Q: What does ML-r2SCAN give for ZnBeGe2N4 (I-42m, no. 121)?
A: The mean linear thermal expansion at 300 K is 4 ppm/K.

Task: estimate the ML-r²SCAN, quasi-harmonic to first order result for MgBe4S5 (P3m1, no. 156).
Answer: mean linear thermal expansion at 300 K by r2SCAN 7 10⁻⁶/K